Machine-learning estimates, not calculations

With ML-r2SCAN+rVV10, we obtain for orthorhombic CuSe$_2$ (101) on top of hexagonal LaGa$_2$ (10$\bar{1}$2) a work of separation of 2.5 J/m². Calculations on Fm-3m HfN(100) on Pca21 HfO2(100) with ML-r2SCAN+rVV10 (remark: this method failed a lab check: work of separation) yield a work of separation of 2.2 J/m².